Learned estimates of DFT results for real and hypothetical materials

- Ti3HfO8 [P1], O vacancy hopping, ion charge: -2, path: the easiest: ML-r2SCAN on a learned potential's paths migration barrier 0.7 eV
- amorphous 31.9La2O3-40SiO2-16.3Al2O3-11.9MgO (mol%): ML-r2SCAN meta-GGA (remark: a learned potential made the glass) estimated gap with tail states 4.4 eV
- amorphous Ti66Si34 oxide: ML-r2SCAN+rVV10 (remark: a learned potential made the glass) Young's modulus 87 GPa
- Sn2Zn2Mg2La [R-3m]: ML-r2SCAN meta-GGA formation energy -0.4 eV per atom
- crystalline NbTaC2/a-Al2O3 interface, with 2 interfacial O atoms per nm²: ML-r2SCAN meta-GGA (remark: a learned potential made the glass; this method failed a lab check) effective work function 5.1 eV
- AlZrRh2 [Fm-3m]: ML-r2SCAN meta-GGA estimated band gap 0.0 eV
- In0.3125Ga0.6875Sb/In0.6875Ga0.3125As0.625Sb0.375 interface, pseudomorphic on InAs0.9375Sb0.0625(001): ML-HSE06+SOC (remark: this method failed a lab check) hole barrier from the first layer into the second 0.4 eV
- K4SnSi7As12 [C2/c]: ML-r2SCAN meta-GGA (remark: without LO-TO splitting) highest zone-center phonon 434 cm⁻¹